These calculated values have been blurred a little, so none is exact

- cubic Y2O3 [Ia-3], nearest-neighbour configuration of substitutional F on the O site and Ca occupying one Y site: approximate HSE06 E_B (neutral) 4.96 eV
- wurtzite GaN [P63mc], 1NN complex of a single Ca atom replacing Ga with the Ga_i defect: approximate HSE06 binding energy for Ca_Ga(-1) + Ga_i(+3) → Ca_Ga–Ga_i(+2) 2.98 eV